Machine-learning estimates, not calculations

## I4/mmm VNi<sub>3</sub>(112) grown on Pnma TcP<sub>3</sub>(100)
ML-r2SCAN+rVV10 results
remark: this method failed a lab check: work of separation
W<sub>sep</sub>: 3.58 J m-2

## Ia-3 In<sub>2</sub>O<sub>3</sub>(110) grown on P4<sub>2</sub>/nmc ZrO<sub>2</sub>(100)
ML-r2SCAN+rVV10 results
W<sub>sep</sub>: 2.76 J m-2

## P4/mcc NbTe4(100) on P63/mmc AuSn(10-11)
ML-r2SCAN+rVV10 results
W<sub>sep</sub>: 0.79 J m-2

## R-3m MgB9N(0001) on Pnma GdGaO3(110)
ML-r2SCAN+rVV10 results
W<sub>sep</sub>: 2.09 J m-2